Surrogate-model predictions

Within ML-predicted r2SCAN+rVV10, the rock salt-type VN(110)/Al3Sc(111) interface (remark: this method has passed no lab check, and failed one on pairs that react) is found to have an ideal work of separation of 2.89 J/m2.

Within ML-predicted r2SCAN+rVV10, Cu6Sn5(001)/YPtSb(110) (remark: this method failed a lab check: work of separation) is found to have an ideal work of separation of 1.71 J/m2.

Within ML-predicted r2SCAN+rVV10, Sr3SnO(110)/Ba2ZnSb2(010) (remark: this method failed a lab check: work of separation) is found to have an ideal work of separation of 0.59 J/m2.

WC(10-10)/Ti2C(110) was studied in ML-predicted r2SCAN+rVV10, where its ideal work of separation equals 4.2 J/m2.

Within ML-predicted r2SCAN+rVV10, the fluorite-type CoSi2(111)/Ti(0001) interface (remark: this method has passed no lab check, and failed one on pairs that react) is found to have an ideal work of separation of 4.59 J/m2.

Within ML-predicted r2SCAN+rVV10, TaGe2(10-10)/Mo5Si3(110) is found to have an ideal work of separation of 3.54 J/m2.

Within ML-predicted r2SCAN+rVV10, P63/mmc Zr2InN(0001) on P6/mmm LaZn5(11-21) is found to have an ideal work of separation of 3 J/m2.

Y2Ti2O7(100)/AlN(10-10) was studied in ML-predicted r2SCAN+rVV10, where its ideal work of separation equals 1.61 J/m2.

CoPt(001)/SrGa4O7(110) was studied in ML-predicted r2SCAN+rVV10 (remark: this method failed a lab check: work of separation), where its ideal work of separation equals 1.81 J/m2.

Within ML-predicted r2SCAN+rVV10, ScNi2(111)/RuAl2(101) (remark: this method failed a lab check: work of separation) is found to have an ideal work of separation of 4.24 J/m2.

MgPd(100)/GdSb(100) was studied in ML-predicted r2SCAN+rVV10, where its ideal work of separation equals 2.58 J/m2.

the rock salt-type ZrC(110)/Sn(100) interface was studied in ML-predicted r2SCAN+rVV10 (remark: this method has passed no lab check, and failed one on pairs that react), where its ideal work of separation equals 2.69 J/m2.

Within ML-predicted r2SCAN+rVV10, Cr5B3(001)/LaMg2(100) is found to have an ideal work of separation of 3.03 J/m2.

Within ML-predicted r2SCAN+rVV10, LaGa2(10-11)/TbZn(110) is found to have an ideal work of separation of 1.98 J/m2.

YTaO4(010)/tetragonal HfO2(100) was studied in ML-predicted r2SCAN+rVV10, where its ideal work of separation equals 1.78 J/m2.

Within ML-predicted r2SCAN+rVV10, V3Ge(100)/Ca3SnO(100) (remark: this method failed a lab check: work of separation) is found to have an ideal work of separation of 1.57 J/m2.